Surrogate-model predictions

Formula  Method  Remark  Work of interfacial separation [J m⁻²]
Pm-3m PrCd(100) on Cmcm VB(111)  ML-estimated r2SCAN+rVV10  -  2.93
Pnma TiSi(210) on Cmcm BaPd(010)  ML-estimated r2SCAN+rVV10  -  1.33
orthorhombic Ti$_{3}$B$_{4}$(001)/hexagonal AuSn(10-11)  ML-estimated r2SCAN+rVV10  -  3.04
cubic LaCd(110)/cubic Co$_{2}$FeAl(110)  ML-estimated r2SCAN+rVV10  -  3.11
hexagonal NiAs(10-11)/cubic RbBr(100)  ML-estimated r2SCAN+rVV10  this method failed a lab check: work of separation  0.47
Im-3m W(111) on Fm-3m HfN(100)  ML-estimated r2SCAN+rVV10  -  3.24
tetragonal CdSnAs$_{2}$(110)/tetragonal CuGaTe$_{2}$(110)  ML-estimated r2SCAN+rVV10  -  1.14
cubic BaMoO$_{3}$(100)/cubic Ag(111)  ML-estimated r2SCAN+rVV10  -  1.28